Estimates for ideal, clean interfaces

{"formula": "CuZn(110) deposited on rock salt-structured NbN(001)", "xc": "ML-estimated r²SCAN+rVV10", "remark": "this method has passed no lab check, and failed one on pairs that react", "work of separation [J/m²]": 1.81}
{"formula": "monoclinic Ni₅Ge₃(100)/cubic MgPd(110) junction", "xc": "ML-estimated r²SCAN+rVV10", "work of separation [J/m²]": 2.74}
{"formula": "hexagonal MoP(10-10)/cubic Cs(100) junction", "xc": "ML-estimated r²SCAN+rVV10", "work of separation [J/m²]": 1.09}
{"formula": "rhombohedral LaCuO₂(01-12)/tetragonal Sm₂O₂Te(103) junction", "xc": "ML-estimated r²SCAN+rVV10", "work of separation [J/m²]": 1.07}
{"formula": "monoclinic Ni₃Sn₄(001)/cubic LiBr(100) junction", "xc": "ML-estimated r²SCAN+rVV10", "remark": "this method failed a lab check: work of separation", "work of separation [J/m²]": 0.37}
{"formula": "Ce(001) on PtSi(011) (MnP structure)", "xc": "ML-estimated r²SCAN+rVV10", "remark": "this method has passed no lab check, and failed one on pairs that react", "work of separation [J/m²]": 3.31}
{"formula": "V(110) on N-ended Ta2N(11−21) (ε-Fe2N structure)", "xc": "ML-estimated r²SCAN+rVV10", "remark": "this method has passed no lab check, and failed one on pairs that react", "work of separation [J/m²]": 4.51}
{"formula": "P63/mmc WB2(0001) on I41/amd Sn(100)", "xc": "ML-estimated r²SCAN+rVV10", "work of separation [J/m²]": 3.16}
{"formula": "Fm-3m Al(100) on Im-3m Fe(111)", "xc": "ML-estimated r²SCAN+rVV10", "work of separation [J/m²]": 4.08}
{"formula": "tetragonal Nb₅Te₄(110)/hexagonal Ni₃N(10-11) junction", "xc": "ML-estimated r²SCAN+rVV10", "work of separation [J/m²]": 2.26}
{"formula": "cubic HoS(100)/cubic Ge(100) junction", "xc": "ML-estimated r²SCAN+rVV10", "remark": "this method failed a lab check: work of separation", "work of separation [J/m²]": 1.62}
{"formula": "Pm-3m RuAl(111) on P6/mmm YGa2(10-11)", "xc": "ML-estimated r²SCAN+rVV10", "work of separation [J/m²]": 3.84}
{"formula": "tetragonal Nb₅Se₄(110)/hexagonal Tb(10-11) junction", "xc": "ML-estimated r²SCAN+rVV10", "work of separation [J/m²]": 2.17}
{"formula": "CuPd(110) deposited on rutile-structured MgF₂(110)", "xc": "ML-estimated r²SCAN+rVV10", "remark": "this method failed a lab check: a work of adhesion's change between two substrates", "work of separation [J/m²]": 0.61}
{"formula": "tetragonal NbPd₃(001)/cubic SrSe(100) junction", "xc": "ML-estimated r²SCAN+rVV10", "remark": "this method failed a lab check: work of separation", "work of separation [J/m²]": 1.2}
{"formula": "I-4 Ni3P(110) on R-3m SnSb2Te4(0001)", "xc": "ML-estimated r²SCAN+rVV10", "remark": "this method failed a lab check: work of separation", "work of separation [J/m²]": 0.96}
{"formula": "cubic LaSn₃(111)/cubic AlP(111)A junction", "xc": "ML-estimated r²SCAN+rVV10", "remark": "this method failed a lab check: work of separation", "work of separation [J/m²]": 1.38}
{"formula": "cubic Cr(110)/cubic Cu(111) junction", "xc": "ML-estimated r²SCAN+rVV10", "work of separation [J/m²]": 3.59}
{"formula": "orthorhombic BaPd(010)/cubic YRh₂(111) junction", "xc": "ML-estimated r²SCAN+rVV10", "work of separation [J/m²]": 1.84}
{"formula": "rhombohedral MoB₂(10-14)/cubic NdHg(100) junction", "xc": "ML-estimated r²SCAN+rVV10", "work of separation [J/m²]": 3.01}
{"formula": "cubic Nb₃Te(110)/cubic Ir₃Ge₇(110) junction", "xc": "ML-estimated r²SCAN+rVV10", "work of separation [J/m²]": 4.29}
{"formula": "Fm-3m HgPo(100) on P63/mmc Co(10-10)", "xc": "ML-estimated r²SCAN+rVV10", "work of separation [J/m²]": 2.03}
{"formula": "cubic YSb(100)/rhombohedral KErTe₂(10-11) junction", "xc": "ML-estimated r²SCAN+rVV10", "remark": "this method failed a lab check: work of separation", "work of separation [J/m²]": 0.39}
{"formula": "orthorhombic CuSe₂(101)/hexagonal NbAu₂(11-20) junction", "xc": "ML-estimated r²SCAN+rVV10", "work of separation [J/m²]": 2.1}
{"formula": "cubic TbAs(100)/rhombohedral Ni₃Se₂(01-12) junction", "xc": "ML-estimated r²SCAN+rVV10", "work of separation [J/m²]": 0.77}
{"formula": "trigonal Ta₂N(11-2-1)/tetragonal HfO₂(100) junction", "xc": "ML-estimated r²SCAN+rVV10", "remark": "this method failed a lab check: work of separation", "work of separation [J/m²]": 1.93}
{"formula": "Cmcm LaRh(001) on Pm-3m CoGa(111)", "xc": "ML-estimated r²SCAN+rVV10", "work of separation [J/m²]": 3.2}
{"formula": "orthorhombic FeAl₆(001)/cubic NdCd(100) junction", "xc": "ML-estimated r²SCAN+rVV10", "work of separation [J/m²]": 2.74}
{"formula": "tetragonal MoO₂(101)/hexagonal LiPd(0001) junction", "xc": "ML-estimated r²SCAN+rVV10", "work of separation [J/m²]": 2.75}
{"formula": "cubic Li(100)/rhombohedral LaAlO₃(11-20) junction", "xc": "ML-estimated r²SCAN+rVV10", "remark": "this method failed a lab check: work of separation", "work of separation [J/m²]": 1.21}
{"formula": "cubic NdPt₂(110)/tetragonal CuInS₂(110) junction", "xc": "ML-estimated r²SCAN+rVV10", "remark": "this method failed a lab check: work of separation", "work of separation [J/m²]": 2.01}
{"formula": "tetragonal CoSn₂(101)/cubic YNi₂(100) junction", "xc": "ML-estimated r²SCAN+rVV10", "work of separation [J/m²]": 2.58}